Estimates for ideal, clean interfaces

Formula & Functional & Remark & W_sep [J m-2] \\
\hline
Zr3Te(110) [I-4]/MnGa(001) [P4/mmm] interface & estimated r2SCAN+rVV10 & - & 3.67 \\
ThN(100) [Fm-3m]/TaB(111) [Cmcm] interface & estimated r2SCAN+rVV10 & - & 2.86 \\
I4/mmm Hf3Te2(001) on Cmcm HfSi2(010) & estimated r2SCAN+rVV10 & - & 1.66 \\
Pm-3m LiTl(110) on Pnma Ni2Si(100) & estimated r2SCAN+rVV10 & - & 2.11 \\
HfGe2(021) [Cmcm]/ThRh3(110) [Pm-3m] interface & estimated r2SCAN+rVV10 & - & 4.17 \\
Tc(0001) [P6_3/mmc]/Rh(110) [Fm-3m] interface & estimated r2SCAN+rVV10 & - & 4.88 \\
ZrSi(001) [Cmcm]/ZrS2(0001) [P-3m1] interface & estimated r2SCAN+rVV10 & this method failed a lab check: work of separation & 1.28 \\
P4/mbm V3B2(201) on F-43m VFeSb(110) & estimated r2SCAN+rVV10 & this method failed a lab check: work of separation & 4.49 \\
AgLaOS(001) [P4/nmm]/InGaO3(11-20) [P6_3/mmc] interface & estimated r2SCAN+rVV10 & - & 1.28 \\
Cmcm Ca3VN3(010) on P63mc GaN(11-20) & estimated r2SCAN+rVV10 & - & 1.58 \\
Ni2Si(101) [Pnma]/PtSi(100) [Pnma] interface & estimated r2SCAN+rVV10 & - & 3.33 \\
LuPd(100) [Pm-3m]/RuGa2(111) [Fddd] interface & estimated r2SCAN+rVV10 & this method failed a lab check: work of separation & 3.21 \\
InS(010) [Pnnm]/CaF2(111) [Fm-3m] interface & estimated r2SCAN+rVV10 & - & 0.38 \\
LiGaO2(100) with an Au(001) overlayer & estimated r2SCAN+rVV10 & this method failed a lab check: a work of adhesion's change between two substrates & 1.37 \\
ThGe(100) [Fm-3m]/LiRhO2(0001) [R-3m] interface & estimated r2SCAN+rVV10 & this method failed a lab check: work of separation & 0.57 \\
Pd(001) on NaF(110) (rock salt structure) & estimated r2SCAN+rVV10 & this method failed a lab check: a work of adhesion's change between two substrates & 0.7 \\
MgSiAs2(101) [I-42d]/PdSe2(001) [Pbca] interface & estimated r2SCAN+rVV10 & - & 0.58 \\
Pd2B(110) [Pnnm]/Ag(111) [Fm-3m] interface & estimated r2SCAN+rVV10 & - & 2.13 \\
V3S(100) [I-42m]/Tc(10-10) [P6_3/mmc] interface & estimated r2SCAN+rVV10 & - & 4.39 \\
LaMg3(100) [Fm-3m]/KF(100) [Fm-3m] interface & estimated r2SCAN+rVV10 & this method failed a lab check: work of separation & 0.64 \\
V5Si3(101) [I4/mcm]/V3S(101) [I-42m] interface & estimated r2SCAN+rVV10 & - & 4.73 \\
Pnnm NiSb2(101) on Im-3m K(110) & estimated r2SCAN+rVV10 & - & 1.09 \\
P6322 BaAl2O4(10-10) on R-3 ZnGeO3(0001) & estimated r2SCAN+rVV10 & - & 1.66 \\
LaNi2(111) [Fd-3m]/BN(111)B [F-43m] interface & estimated r2SCAN+rVV10 & this method failed a lab check: work of separation & 3.91 \\
Cmce Ba2PdF6(100) on F-43m LiAlSi(110) & estimated r2SCAN+rVV10 & - & 1.49 \\
AuZn(110) [Pm-3m]/PtSi(100) [Pnma] interface & estimated r2SCAN+rVV10 & - & 2.47 \\
ReB2(11−20) with a Rh(001) overlayer & estimated r2SCAN+rVV10 & this method has passed no lab check, and failed one on pairs that react & 5.51 \\
Ru(0001) [P6_3/mmc]/CuAlO2(11-20) [P6_3/mmc] interface & estimated r2SCAN+rVV10 & this method failed a lab check: work of separation & 1.84 \\
ZnAs2(100) [P2_1/c]/Cu3TaS4(100) [P-43m] interface & estimated r2SCAN+rVV10 & - & 0.63 \\
TmIn3(110) [Pm-3m]/AgAlTe2(101) [I-42d] interface & estimated r2SCAN+rVV10 & this method failed a lab check: work of separation & 1.2 \\
Ti2N(110) [P4_2/mnm]/CuBS2(101) [I-42d] interface & estimated r2SCAN+rVV10 & this method failed a lab check: work of separation & 3.31 \\
GaN(11-20) [P6_3mc]/WS2(0001) [P6_3/mmc] interface & estimated r2SCAN+rVV10 & - & 0.31 \\